Surrogate-model predictions

At the surrogate HSE06 level, Sc on Ga's site next to interstitial O in zinc-blende GaAs shows a pair binding energy (Sc_Ga(0) + O_i(0) → Sc_Ga–O_i(0)) of 0.35 eV. According to ML-HSE06, substitutional P on the O sublattice paired with an extra, interstitial O atom in A-type La2O3 has a binding energy of the pair in charge state +1 of 2.83 eV. According to ML-estimated HSE06, Na on the Si sublattice adjacent to one B atom in place of a host Si atom in α-quartz SiO2 has a binding energy (positive if they attract) (B_Si(-1) + Na_Si(-3) → B_Si–Na_Si(-4)) of -1.79 eV. At the ML-predicted HSE06 level, a complex of the K_Hf substitutional defect and substitutional Na on the Hf site at nearest-neighbour separation in polar orthorhombic HfO2 shows a binding energy associated with K_Hf(+1) + Na_Hf(-1) → K_Hf–Na_Hf(0) of 1.86 eV. At the ML-estimated HSE06 level, a nearest-neighbor pair of an extra, interstitial Li atom and P at a C site in 4H-SiC shows a binding energy evaluated at the conduction band's bottom of 0.9 eV. According to estimated HSE06, the H_i defect next to an interstitial Co atom in c-Si has a binding energy for all-neutral constituents of 1.71 eV. At the ML-predicted HSE06 level, the Cl_i-F_i pair in m-ZrO2 shows a pair binding energy (Cl_i(+1) + F_i(0) → Cl_i–F_i(+1)) of 1.02 eV. According to ML-HSE06, a complex of an O_Se substitution and a Be interstitial in 2H-WSe2 has a stabilization energy of the pair in O_Se(0) + Be_i(+2) → O_Se–Be_i(+2) of 0.16 eV. At the ML-estimated HSE06 level, a complex of Be at a site normally held by La and a single Hf atom replacing Al at nearest-neighbour separation in rhombohedral LaAlO3 shows a binding energy of the complex formed via Be_La(-1) + Hf_Al(+1) → Be_La–Hf_Al(0) of 0.61 eV. At the estimated HSE06 level, the Be_i defect adjacent to the Cr interstitial in rutile TiO2 (P42/mnm) shows an equilibrium binding energy at mid-gap of 0.1 eV. At the ML-predicted HSE06 level, Ti on B's site next to interstitial C in cubic BN shows a binding energy associated with Ti_B(0) + C_i(0) → Ti_B–C_i(0) of 2.2 eV. According to ML-HSE06, B occupying one Zn site and a single Zn vacancy side by side in wurtzite ZnO (P63mc) has an association energy for B_Zn(+1) + v_Zn(-2) → B_Zn–v_Zn(-1) of 1.38 eV.